# A fitted model's guesses for possibly hypothetical materials (not calculations)

| crystal | space group | system | method | remark | result |
|---|---|---|---|---|---|
| Pr3Ni6Sb5 | Pmmn | neutral Sb vacancy (V_{Sb}), Sb-rich | ML-DFT (r2SCAN) | - | formation enthalpy 2.6 eV |
| TaZr2C3 | P-3m1 | neutral C vacancy, C-rich | ML-DFT (r2SCAN) | - | formation enthalpy 0.7 eV |
| Ba7SrGa4Sb4O24 | P-1 | V_{Ba} migration, ion charge: 2, path: the easiest | ML-HSE06 on a learned potential's paths | - | migration energy barrier 3.2 eV |
| Ru2IrO7 | Pnna | (011) surface | ML-r2SCAN+rVV10 | - | work function Φ 6.4 eV |
| amorphous In0.53Al0.34La0.13O1.5 | - | - | ML-r2SCAN+rVV10 | a learned potential made the glass | gravimetric density 5.7 g/cm^3 |
| amorphous La70As18Al12 oxide | - | - | ML-DFT (r2SCAN) | a learned potential made the glass | static relative permittivity 20 |
| NaHf3P5 | Cmcm | - | ML-DFT (r2SCAN) | - | ħω_p 3.3 eV |
| LiSi3BO8 | P-4 | - | ML-DFT (r2SCAN) | - | isotope-pure κph at T = 300 K, averaged over directions (BTE, r2SCAN) 8 W/(m K) |
| Ba3Sr4Mg2 | C2/m | (10-1) surface | ML-DFT (r2SCAN) | - | work function Φ 2.5 eV |
| Be4HfN4 | P-3 | - | ML-GW (G0W0 from r2SCAN) | - | estimated E_gap 3.6 eV |
| Pm-3m ScAl3(100) on R-3m MgAl2Se4(0001) | - | - | ML-r2SCAN+rVV10 with HSE06 band edges | this method failed a lab check | electron barrier height 0.1 eV |
| K5BiS4 | Pmn2_1 | (010) surface plane | ML-r2SCAN+rVV10 | - | ionisation energy 3.6 eV |
| MgSc3SbS7 | P2_1/m | (001) surface plane | ML-r2SCAN+D4 | - | γ_surf 0.3 J/m^2 |
| Cs2Hg3VF12 | C2/m | - | ML-r2SCAN+U | - | valence-band hole effective mass 14 m0 |
| C10H14N2O2S | P-1 | (-113) surface | an ML model of the study of adsorption in HSE06 (starting from r2SCAN's structures) | - | energy of adsorption of H2O from the Heyd–Scuseria–Ernzerhof (HSE06) functional -0.4 eV |
| amorphous P9Si91 | - | - | ML-r2SCAN+rVV10 | a learned potential made the glass | formation energy 0.2 eV per atom |
| β-Al0.25Ga1.75O3–β-Al1.25In0.25Ga0.5O3 heterointerface, (001) orientation, at the in-plane lattice constant of β-Al0.25In0.25Ga1.5O3 | - | - | an ML model of a dielectric-dependent hybrid + SOC | this method failed a lab check | valence band offset Ev(β-Al0.25Ga1.75O3) − Ev(β-Al1.25In0.25Ga0.5O3) 0.2 eV |
| SrPt2InGe | P2_1/m | (100) surface plane | ML-DFT (r2SCAN) | - | work function Φ 3.7 eV |
| Al2O3 with a Ru3Os overlayer, with 4.5 O/nm² at the interface | - | - | ML-DFT (r2SCAN) | a learned potential made the glass | work of adhesion Wad for rigid separation 1.6 J/m^2 |
| Si7Ge2P3Os4Rh | P2_1 | - | ML-HSE06+D3 | - | estimated E_gap 1.2 eV |
| ZrNiAuAl | P6_3mc | neutral Au vacancy (V_{Au}), Au-rich | ML-DFT (r2SCAN) | - | formation enthalpy 2.3 eV |
| IrGe | Pm-3m | (100) surface plane | ML-DFT (r2SCAN) | - | work function Φ 4.7 eV |
| Ba7Al3O2 | I4/mmm | (001) surface plane | ML-RPBE | - | RPBE-calculated adsorption energy E_ads for OH -1.7 eV |
| eulytine (Bi4Si3O12) | - | Si interstitial (Si_{i}) | ML-hybrid DFT (HSE06) | further charges may be stable | (+/0) level relative to the valence band maximum 3.4 eV |
| Mg3TiIr2 | Fd-3m | (111) surface | an ML model of the study of adsorption in HSE06 (starting from r2SCAN+rVV10's structures) | - | hybrid-DFT (HSE06) adsorption energy for *O -1.7 eV |
| monolayer GeS on Ag(100) | - | - | ML-r2SCAN+rVV10 | - | work of adhesion W_adh for rigid separation 0.8 J/m^2 |
| amorphous C0.57Si0.43 (density 2.474 g/cm³) | - | - | ML-r2SCAN+rVV10 | a learned potential made the glass | Young's modulus of elasticity 225 GPa |
| Hf8CoNi7Ge8 | Imma | (110) surface plane | ML-RPBE | - | DFT-RPBE adsorption energy E_ads of Cl -2.2 eV |
| Al0.6875Ga0.3125N–In0.3125Al0.375Ga0.3125N heterointerface, (0001) orientation, at the in-plane lattice constant of GaN | - | - | ML-HSE06 + SOC | this method failed a lab check | conduction band offset Ec(In0.3125Al0.375Ga0.3125N) − Ec(Al0.6875Ga0.3125N) -1.3 eV |
| BaTe5Pd3Rh | I4/mmm | - | ML-r2SCAN+rVV10 | - | shear modulus G 20 GPa |
| CoIrGaAl | P4mm | - | ML-DFT (r2SCAN) | - | B0 211 GPa |
| CsO(011) [Immm] with a MgO(100) [Fm-3m] overlayer | - | - | ML-r2SCAN+rVV10 | this method failed a lab check | work of separation W_sep 0.2 J/m^2 |